Estimated by a model fitted to DFT

surrogate HSE06 predicts that the Cr-vacancy pair (Cr_{i}–V_{O}) in ordered Hf0.5Zr0.5O2 (#7) (compositionally ordered alloy) has a binding energy (positive if they attract) (v_O(+2) + Cr_i(+3) → v_O–Cr_i(+5)) of -0.43 eV. ML-predicted HSE06 predicts that the P-Ge pair (P_{O}–Ge_{Si}) in alpha-quartz SiO2 (#154) has a binding energy (positive if they attract) (Ge_Si(0) + P_O(+1) → Ge_Si–P_O(+1)) of 0.81 eV. ML-HSE06 predicts that the Si-In pair (Si_{C}–In_{Si}) in 4H-SiC (#186) has a binding energy (positive if they attract) (In_Si(-1) + Si_C(0) → In_Si–Si_C(-1)) of -0.36 eV. ML-r2SCAN predicts that Ti-vacancy-assisted migration of Ti-site Fe in TiO2 (#141) (anatase, neutral charge state) has a migration barrier of 2.3 eV. surrogate HSE06 predicts that the S-Ca pair (S_{O}–Ca_{Zr}) in m-ZrO2 (remark: shallow levels aren't counted) has a transition level above valence band (0/-2) of 2.51 eV. ML-estimated HSE06 predicts that the Sr-Mo pair (Sr_{Ga}–Mo_{Ga}) in GaN has a binding energy (positive if they attract) (Mo_Ga(+1) + Sr_Ga(-1) → Mo_Ga–Sr_Ga(0)) of 0.67 eV. ML-HSE06 gives the complex formed by Br incorporated on the As sublattice and the N interstitial in cubic BAs a binding energy (positive if they attract) (between neutral defects) of 1.92 eV. ML-estimated HSE06 gives the N-Sb pair (N_{i}–Sb_{Ca}) in cubic CaF2 a binding energy (positive if they attract) (Sb_Ca(+1) + N_i(0) → Sb_Ca–N_i(+1)) of 0.45 eV. surrogate HSE06 predicts that the Te-Nb pair (Te_{As}–Nb_{Ga}) in GaAs (remark: shallow levels aren't counted) has a transition level above valence band (+2/+1) of 0.2 eV. ML-predicted HSE06 predicts that the Li-Ga pair (Li_{Zn}–Ga_{Te}) in ZnTe (remark: shallow levels aren't counted) has a transition level below conduction band (-1/-2) of 1.08 eV. ML-HSE06 predicts that Ge on Y's site next to interstitial Na in cubic Y2O3 (Ia-3) has a binding energy (positive if they attract) (Fermi level at mid-gap) of 0.26 eV. estimated HSE06 gives C on O's site next to W on Hf's site in monoclinic HfO2 (P21/c) (remark: shallow levels aren't counted) a transition level above valence band (0/-1) of 3.77 eV. estimated HSE06 gives the Te-La pair (Te_{O}–La_{Ge}) in alpha-quartz GeO2 (remark: shallow levels aren't counted) a transition level above valence band (+4/+3) of 0.31 eV. estimated HSE06 predicts that the Cu-P pair (Cu_{i}–P_{O}) in beta-Ga2O3 (remark: shallow levels aren't counted) has a transition level below conduction band (+3/+2) of 2.54 eV. estimated r2SCAN gives Ga migration by the interstitial mechanism in WSe2 (P63/mmc) (bulk 2H, charge +3) a migration barrier of 1.18 eV. ML-HSE06 predicts that Re incorporated on the Sn sublattice paired with Si incorporated on the Sn sublattice in rutile stannic oxide (P4_2/mnm, tetragonal) has a binding energy (positive if they attract) (Re_Sn(+2) + Si_Sn(0) → Re_Sn–Si_Sn(+2)) of 0.36 eV.